Estimated by a model fitted to DFT

diamond cubic Si in Fd-3m, In at a site normally held by Si immediately neighbouring the Mn_i defect
functional: ML-predicted HSE06
remark: shallow levels aren't counted
E_C − ε(+1/0): 0.3 eV

alpha-quartz SiO2, Al_Si substitutional defect immediately neighbouring the Si monovacancy
functional: ML-HSE06
remark: shallow levels aren't counted
transition level below conduction band (-2/-3): 2.28 eV

theta-Al2O3, Ta_Al-Fe_i pair
functional: ML-predicted HSE06
remark: shallow levels aren't counted
energy of the +2/+1 transition below the conduction band bottom: 2.77 eV

m-HfO2, Lu on Hf's site next to a vacancy of Hf
functional: ML-predicted HSE06
remark: shallow levels aren't counted
transition level below conduction band (-1/-3): 3.51 eV